compound  space group  theory  transverse contraction ratio
rhombohedral NiRuCl6  R-3  ML-r²SCAN+U  0.236